At the ML-HSE level, CaSnTe2 (I41/amd) shows an estimated band-gap energy of 1.07 eV. According to ML-HSE, KLiLaNbO₅ (P4/nmm) has an estimated band-gap energy of 4.80 eV.